Surrogate-model predictions

Crystal; Theory; Work of separation [J/m²]
D0a TaNi3(001) grown on C15 LuIr2(100); ML-estimated r²SCAN+rVV10; 4.09